Learned estimates of DFT results for possibly hypothetical materials (not simulated directly):

At the ML-DFT (r2SCAN) level, Ca2PdIn3 (space group Cm) shows a maximum ρλ over the transport axes of 33 ×10⁻¹⁶ Ω m².